Estimates for ideal, clean interfaces

crystal	functional	remark	work of separation [J/m²]
Fm3̄m copper (111)/Ccce AuSn₄ (001) interface	ML-estimated r²SCAN+rVV10	-	1.95
Fd3̄m LaNi₂ (100)/Pm3̄m LaPb₃ (100) interface	ML-estimated r²SCAN+rVV10	-	2
P4̄m2 Ga₂AsP (001) [zincblende (100)]/Pnma lanthanum scandate (100) interface	ML-estimated r²SCAN+rVV10	-	1.04
P4/mbm Nb₃Si₂ (110)/Pnma rubidium tetrachlorozincate (001) interface	ML-estimated r²SCAN+rVV10	this method failed a lab check: work of separation	0.81